A machine-learned model estimated all of the following values to approximate the stated functional; they are not calculations or measurements. Some random noise has been added.

For reference, the ML-estimated r2SCAN solute segregation energy (energy with the dopant at its preferred interface site less that with it in the semiconductor) for an interface between LaZn and Si(001) containing an extra W atom between lattice sites (remark: an idealized interface) is -2.23 eV.
The ML-estimated HSE06 data give the cluster binding energy (isolated neutral vacancy and dopants minus the neutral cluster) for a vacancy decorated with two Bi and two B on adjacent substitutional sites in silicon as 5.4 eV.
The ML-estimated r2SCAN functional places the separation energy per unit area (after relaxation, impurity kept on the side that minimizes the energy) for the Au(001)-on-CoSi(110) (FeSi structure) interface carrying F at 11.1 atoms per nm² (remark: not checked against measurements) at 0.1 J/m2.
Estimated binding energy (neutral pair relative to its separate neutral parts, positive if bound) for substitutional P on the O site and Bi occupying one O site in adjacent positions in the θ-Al2O3 lattice (ML-estimated HSE06): 1.3 eV.
